Estimated by a model fitted to DFT

## diamond cubic Si, N-In pair (N_i–In_Si)
surrogate HSE06 results
remark: shallow levels aren't counted
charge-state transition level (1−/0) referenced to the VBM: 1.12 eV

## alpha-Al2O3, La-Ga pair (La_Al–Ga_Al)
surrogate HSE06 results
remark: shallow levels aren't counted
charge-state transition level (2−/0) referenced to the VBM: 7.32 eV

## α-quartz GeO2 [P3121], Se-Ga pair (Se_O–Ga_O)
estimated HSE06 results
remark: shallow levels aren't counted
charge-state transition level (1−/0) referenced to the VBM: 3.84 eV

## zincblende GaP, Cl-Se pair (Cl_i–Se_P)
ML-estimated HSE06 results
remark: shallow levels aren't counted
charge-state transition level (0/2+) referenced to the VBM: 0.67 eV

## monoclinic ZrO2, Sc-As pair (Sc_Zr–As_O)
estimated HSE06 results
remark: shallow levels aren't counted
charge-state transition level (2−/0) referenced to the VBM: 2.78 eV

## HfO2 [Pca21], Al on Hf's site next to Be on Hf's site
ML-predicted HSE06 results
remark: shallow levels aren't counted
charge-state transition level (0/1+) referenced to the VBM: 0.84 eV

## wurtzite GaN [P63mc], S-P pair (S_N–P_Ga)
ML-predicted HSE06 results
remark: shallow levels aren't counted
charge-state transition level (1+/3+) referenced to the VBM: 1.91 eV

## diamond-cubic Ge [Fd-3m], As on Ge's site next to interstitial Co
ML-estimated HSE06 results
remark: shallow levels aren't counted
charge-state transition level (0/1+) referenced to the VBM: 0.61 eV

## sinoite (Si2N2O), Fe-F pair (Fe_Si–F_N)
surrogate HSE06 results
remark: shallow levels aren't counted
charge-state transition level (0/1+) referenced to the VBM: 2.82 eV

## tetragonal TiSrO3 [I4/mcm], Sn-Ag pair (Sn_Ti–Ag_Sr)
estimated HSE06 results
remark: shallow levels aren't counted
charge-state transition level (1−/0) referenced to the VBM: 0.66 eV

## ZnGaInO4 [P2/m], Zr-Re pair (Zr_Ga–Re_Zn), long-range-ordered alloy
ML-predicted HSE06 results
remark: shallow levels aren't counted
charge-state transition level (4+/5+) referenced to the VBM: 0.67 eV

## β-Ga2O3, W-Mo pair (W_Ga–Mo_Ga)
surrogate HSE06 results
remark: shallow levels aren't counted
charge-state transition level (0/1+) referenced to the VBM: 3.44 eV

## ZrHfO4 [Pc], O-Zn pair (O_i–Zn_Hf), long-range-ordered alloy
ML-predicted HSE06 results
remark: shallow levels aren't counted
charge-state transition level (6−/4−) referenced to the VBM: 5.57 eV

## zincblende GaAs [F-43m], Y-Li pair (Y_Ga–Li_Ga)
surrogate HSE06 results
remark: shallow levels aren't counted
charge-state transition level (2−/1−) referenced to the VBM: 0.36 eV

## tetragonal SnO, W-Nb pair (W_Sn–Nb_Sn)
ML-HSE06 results
remark: shallow levels aren't counted
charge-state transition level (1+/2+) referenced to the VBM: 0.27 eV

## cubic Sc2O3 [Ia-3], Ba on Sc's site next to Ca on Sc's site
surrogate HSE06 results
remark: shallow levels aren't counted
charge-state transition level (1−/0) referenced to the VBM: 1.28 eV

## MgO [Fm-3m], Ge on Mg's site next to Se on O's site
surrogate HSE06 results
remark: shallow levels aren't counted
charge-state transition level (0/2+) referenced to the VBM: 4.26 eV

## alpha-quartz SiO2 [P3221], Na-Mg pair (Na_i–Mg_Si)
ML-predicted HSE06 results
remark: shallow levels aren't counted
charge-state transition level (1−/0) referenced to the VBM: 2.1 eV

## 4H-SiC [P63mc], Cr-Mg pair (Cr_i–Mg_Si)
ML-HSE06 results
remark: shallow levels aren't counted
charge-state transition level (1−/0) referenced to the VBM: 2.06 eV

## BN [F-43m], S-Cd pair (S_N–Cd_B)
ML-predicted HSE06 results
remark: shallow levels aren't counted
charge-state transition level (0/1+) referenced to the VBM: 0.75 eV

## zinc-blende SiGe [F-43m], Bi on Si's site next to Sr on Ge's site, an ordered alloy
ML-HSE06 results
remark: shallow levels aren't counted
charge-state transition level (1−/0) referenced to the VBM: 0.53 eV

## beta-Si3N4, O-Br pair (O_N–Br_N)
ML-HSE06 results
remark: shallow levels aren't counted
charge-state transition level (3−/1−) referenced to the VBM: 5.08 eV

## zinc-blende GaSb [F-43m], P on Ga's site next to interstitial O
ML-predicted HSE06 results
remark: shallow levels aren't counted
charge-state transition level (0/2+) referenced to the VBM: 0.35 eV

## wurtzite ZnO, Ni-Sb pair (Ni_i–Sb_Zn)
surrogate HSE06 results
remark: shallow levels aren't counted
charge-state transition level (0/1+) referenced to the VBM: 2.46 eV